Approximate values from a learned model for real and hypothetical materials

ML-r²SCAN run on Y3Ga5O12 (Ia-3d), neutral Y vacancy, Y-rich finished: formation enthalpy = 15.14 eV
ML-r2SCAN+rVV10 run on Sc₃Y₃Ba₉Sb₂Te₁₅ (P2/c, monoclinic), neutral tellurium vacancy (VTe), Te-rich limit finished: formation enthalpy = 4.27 eV
ML-r²SCAN run on Ga₂BaO₄ (P2₁/c, monoclinic), neutral gallium vacancy (VGa), Ga-rich limit finished: formation enthalpy = 8.41 eV
ML-r²SCAN run on YTiO3 (Pnma), neutral O vacancy, O-rich finished: formation enthalpy = 6.58 eV
ML-r²SCAN run on AlSi₆ (Amm2, orthorhombic), neutral silicon vacancy (VSi), Si-rich limit finished: formation enthalpy = 2.57 eV
ML-r²SCAN run on Li4Zr23 (Pm-3n), neutral Li vacancy, Li-rich finished: formation enthalpy = 1.49 eV
ML-r²SCAN run on half-Heusler MgLiN, neutral nitrogen vacancy (VN), N-rich limit finished: formation enthalpy = 4.56 eV
ML-r²SCAN run on BiLa₃S₆ (P2₁/m, monoclinic), neutral lanthanum vacancy (VLa), La-rich limit finished: formation enthalpy = 8.52 eV
ML-r²SCAN run on Ni₂CaP₂ (P4/nmm, tetragonal), neutral calcium vacancy (VCa), Ca-rich limit finished: formation enthalpy = 3.92 eV
ML-r²SCAN run on Hf₆OGa₂ (P6̄2m, hexagonal), neutral oxygen vacancy (VO), O-rich limit finished: formation enthalpy = 5.89 eV
ML-r²SCAN run on ScCu₄S₄ (I4̄2m, tetragonal), neutral scandium vacancy (VSc), Sc-rich limit finished: formation enthalpy = 6.11 eV
ML-r²SCAN run on VAg₂KO₄ (I4̄2m, tetragonal), neutral vanadium vacancy (Vac_V), V-rich limit finished: formation enthalpy = 11.60 eV